# Estimates from a network trained on simulations for real and hypothetical materials

ML-DFT-HSE06 run on Zr₂BiN (space group P6₃/mmc) finished: predicted energy band gap = 0.00 eV
ML-DFT-HSE06 run on AgSc₂O₂(PO₄) (space group P4₂/mcm) finished: predicted energy band gap = 3.97 eV
ML-DFT-HSE06 run on NaMgAl₃TiSi₂O₁₂ (space group C2) finished: predicted energy band gap = 5.31 eV
ML-DFT-HSE06 run on Pd₄BrCl₄F₃ (space group P1) finished: predicted energy band gap = 2.12 eV
ML-DFT-HSE06 run on RbNa2Ga3Hf6N12 (space group P1) finished: predicted energy band gap = 3.02 eV
ML-DFT-HSE06 run on Sn₅Te₆ (space group C2/m) finished: predicted energy band gap = 0.00 eV
ML-GW (G0W0@r²SCAN) run on SeO₃ (selenium trioxide) (space group P2₁/m) finished: predicted energy band gap = 5.46 eV
ML-DFT-HSE06 run on Na₄MgCl₆ (space group R3̄c) finished: predicted energy band gap = 6.47 eV
ML-DFT-HSE06 run on Na3U2PuSe6 (space group C2/m) finished: predicted energy band gap = 0.66 eV
ML-DFT-HSE06 run on Ga₂(TiN₂)₃ (space group R3̄c) finished: predicted energy band gap = 1.23 eV
ML-DFT-HSE06 run on HfGa₂I₃ (space group R3̄m) finished: predicted energy band gap = 0.10 eV
ML-GW (G0W0@r²SCAN) run on LiBe₂AlS₄ (space group Pnma) finished: predicted energy band gap = 5.59 eV
ML-DD-r²SCANH with spin-orbit coupling run on Mg2Ti3O8 (space group C2/m) finished: predicted energy band gap = 5.05 eV
ML-DFT-HSE06 run on CaV₄S₈ (space group R3̄m) finished: predicted energy band gap = 0.12 eV
ML-DFT-HSE06 run on Y₆Al₂SiS₁₄ (space group P3) finished: predicted energy band gap = 3.19 eV
ML-DFT-HSE06 run on Sr₂Fe₂Mo₃SeO₁₆ (space group P1̄) finished: predicted energy band gap = 3.36 eV